A fitted model's guesses for possibly hypothetical materials.

cubic AlSc7P8 (F-43m, no. 216), diffusion of interstitial aluminum, ion charge: 3, path: the easiest; ML-r2SCAN+rVV10 on a learned potential's paths; migration barrier: 1.19 eV
Ti4NbTe8 (C2/m); ML-DFT-HSE06; predicted bandgap energy: 0.00 eV